Surrogate-model predictions

## Im-3m W(100)/Pnma TiB(001)
ML-r2SCAN+rVV10 results
work of separation (WoS): 7.77 J/m²

## C2/c Ta6S(100) on Pnma ScAlO3(001)
ML-r2SCAN+rVV10 results
remark: this method failed a lab check: work of separation
work of separation (WoS): 2.1 J/m²

## Fm-3m Rb2SnCl6(110) on Fd-3m Ge(110)
ML-r2SCAN+rVV10 results
work of separation (WoS): 0.77 J/m²

## Fm-3m ScSe(100)/P6<sub>3</sub>/m Si<sub>3</sub>N<sub>4</sub>(10-10)
ML-r2SCAN+rVV10 results
remark: this method failed a lab check: work of separation
work of separation (WoS): 2.46 J/m²

## P-6m2 MoP(10-11)/Fm-3m RbCl(100)
ML-r2SCAN+rVV10 results
remark: this method failed a lab check: work of separation
work of separation (WoS): 0.46 J/m²

## Pnma ScAlO3(001) on Pm-3m K3AuO(110)
ML-r2SCAN+rVV10 results
work of separation (WoS): 0.77 J/m²

## I4/mmm TiAl<sub>3</sub>(101)/P4/mmm MnGa(001)
ML-r2SCAN+rVV10 results
work of separation (WoS): 3.5 J/m²

## P6<sub>3</sub>/mmc AuSn(10-11)/Pm-3m RuAl(110)
ML-r2SCAN+rVV10 results
work of separation (WoS): 2.82 J/m²

## P6<sub>3</sub>/mcm Mn<sub>5</sub>Ge<sub>3</sub>(10-10)/R-3m MoB<sub>2</sub>(01-12)
ML-r2SCAN+rVV10 results
work of separation (WoS): 2.98 J/m²

## I4/mcm SrS<sub>2</sub>(100)/R-3m KPrO<sub>2</sub>(10-14)
ML-r2SCAN+rVV10 results
work of separation (WoS): 0.58 J/m²

## Pnma SrCaSi(100)/Pmc2<sub>1</sub> ScAlN<sub>2</sub>(100) [wurtzite (11-20)]
ML-r2SCAN+rVV10 results
work of separation (WoS): 1.01 J/m²

## P-62m Pt<sub>2</sub>Ge(10-10)/I4/mcm Ta<sub>5</sub>Si<sub>3</sub>(110)
ML-r2SCAN+rVV10 results
work of separation (WoS): 4.99 J/m²

## I4/mcm Cr<sub>5</sub>B<sub>3</sub>(001)/Pnma NaMgF<sub>3</sub>(010)
ML-r2SCAN+rVV10 results
remark: this method failed a lab check: work of separation
work of separation (WoS): 1.7 J/m²

## Im-3m Ta(110)/P-3m1 La<sub>2</sub>O<sub>2</sub>S(01-11)
ML-r2SCAN+rVV10 results
remark: this method failed a lab check: work of separation
work of separation (WoS): 1.69 J/m²

## P6<sub>3</sub>/mmc Ta<sub>2</sub>GaC(0001)/Pm-3m Cu<sub>3</sub>Au(111)
ML-r2SCAN+rVV10 results
work of separation (WoS): 4.23 J/m²

## I4/mmm Ba2ZrO4(001) on P4mm PbTiO3(210)
ML-r2SCAN+rVV10 results
work of separation (WoS): 1.52 J/m²

## Pnma Ir2Si(001) on Pmc21 AlInN2(110) [wurtzite (10-10)]
ML-r2SCAN+rVV10 results
remark: this method failed a lab check: work of separation
work of separation (WoS): 2.39 J/m²

## P6<sub>3</sub>/mmc Mg(10-10)/Cmcm YSi(010)
ML-r2SCAN+rVV10 results
work of separation (WoS): 1.36 J/m²

## Fd-3m LaMg<sub>2</sub>(111)/P-3m1 Co<sub>2</sub>AlSi<sub>2</sub>(0001)
ML-r2SCAN+rVV10 results
work of separation (WoS): 2.95 J/m²

## Pnma Ni3B(001) on Pbcn Mo2C(010)
ML-r2SCAN+rVV10 results
work of separation (WoS): 4.97 J/m²

## Fd-3m ScNi2(111) on I41/amd Sn(110)
ML-r2SCAN+rVV10 results
work of separation (WoS): 2.73 J/m²

## P63/mmc LaSeF(0001) on P21/c PrCuS2(001)
ML-r2SCAN+rVV10 results
work of separation (WoS): 0.97 J/m²

## Pmc21 AlGaN2(100) [wurtzite (11-20)] on Fm-3m MgS(100)
ML-r2SCAN+rVV10 results
work of separation (WoS): 2.39 J/m²

## I4/mmm ZrH<sub>2</sub>(101)/P4/nmm SrHBr(001)
ML-r2SCAN+rVV10 results
remark: this method failed a lab check: work of separation
work of separation (WoS): 0.27 J/m²